Predictions of a model fitted to DFT for real and hypothetical materials (not first-principles results).

When MgAlPt (Cmcm) is calculated with ML-r²SCAN, the predicted band gap including spin-orbit coupling is 0.00 eV.